Compound & Method & Remark & Schottky barrier to the conduction band [eV] \\
\hline
YCu5/ZnO(10-10) stack & ML-r2SCAN with HSE06 band edges & this method failed a lab check & -0.2 \\
Nb5Si3/AlGaAs2(110) stack & ML-r2SCAN with HSE06 band edges & this method failed a lab check & 0.8 \\
ScGe/F-terminated diamond(111) stack & ML-r2SCAN with HSE06 band edges & this method failed a lab check & 0.7 \\
Ca5Si3/GaN(0001) stack & ML-r2SCAN with HSE06 band edges & this method failed a lab check & 0.7 \\
ZrOs on AlGaN2(0001) & ML-r2SCAN with HSE06 band edges & this method failed a lab check & 1.1 \\
Ag/AlGaN2(0001) stack & ML-r2SCAN with HSE06 band edges & this method failed a lab check & 1.6 \\
NbB2/O-terminated diamond(111) stack & ML-r2SCAN with HSE06 band edges & this method failed a lab check & 3.9 \\
NiSb/AlGaSb2(001) stack & ML-r2SCAN with HSE06 band edges & this method failed a lab check & 0.5 \\
Zr3Ir/4H-SiC(000-1) stack & ML-r2SCAN with HSE06 band edges & this method failed a lab check & 1.3 \\
V2C/In2AsP(110) stack & ML-r2SCAN with HSE06 band edges & this method failed a lab check & -0.1 \\
Pd2Si/β-Ga2O3(010) stack & ML-r2SCAN with HSE06 band edges & this method failed a lab check & 0.7 \\
PdSn4/AlP(001) stack & ML-r2SCAN with HSE06 band edges & this method failed a lab check & 0.7 \\
VGe2 on BP(001) & ML-r2SCAN with HSE06 band edges & this method failed a lab check & 1.1 \\
PdSn3 on CdTe(001) & ML-r2SCAN with HSE06 band edges & this method failed a lab check & 0.3 \\
Ni2Si/F-terminated diamond(001) stack & ML-r2SCAN with HSE06 band edges & this method failed a lab check & 1.7 \\
PtGe/β-Ga2O3(001) stack & ML-r2SCAN with HSE06 band edges & this method failed a lab check & 1.0 \\
NbSn2/AlP(001) stack & ML-r2SCAN with HSE06 band edges & this method failed a lab check & 0.7 \\
Hf3Ge2 on H-terminated diamond(111) & ML-r2SCAN with HSE06 band edges & this method failed a lab check & 4.8 \\
Ta2C on BAs(001) & ML-r2SCAN with HSE06 band edges & this method failed a lab check & 1.1 \\
NbAu2/6H-SiC(000-1) stack & ML-r2SCAN with HSE06 band edges & this method failed a lab check & 1.3 \\
NbCrN/AlN(000-1) stack & ML-r2SCAN with HSE06 band edges & this method failed a lab check & 2.4 \\
Ti2In5 on AlGaN2(000-1) & ML-r2SCAN with HSE06 band edges & this method failed a lab check & 1.8 \\
Zr3Ga2/AlGaN2(10-10) stack & ML-r2SCAN with HSE06 band edges & this method failed a lab check & 1.6 \\
PtAl2/BAs(001) stack & ML-r2SCAN with HSE06 band edges & this method failed a lab check & 1.4 \\
MgAg/AlGaSb2(001) stack & ML-r2SCAN with HSE06 band edges & this method failed a lab check & 0.4 \\
TaPd2 on Si(110) & ML-r2SCAN with HSE06 band edges & this method failed a lab check & 0.6 \\
TaSi2 on SiGe(001) & ML-r2SCAN with HSE06 band edges & this method failed a lab check & 0.7 \\
TiB2/Si(110) stack, with B segregated at the interface & ML-r2SCAN with HSE06 band edges & this method failed a lab check & 0.6 \\
ZrIr3/Si(111) stack & ML-r2SCAN with HSE06 band edges & this method failed a lab check & 0.5 \\
NbC/ZnO(0001) stack & ML-r2SCAN with HSE06 band edges & this method failed a lab check & -0.3 \\
Er5Si3/Ge(001) stack & ML-r2SCAN with HSE06 band edges & this method failed a lab check; 4f levels left out & 0.3 \\
Ta2Ni on AlGaN2(000-1) & ML-r2SCAN with HSE06 band edges & this method failed a lab check & 1.8 \\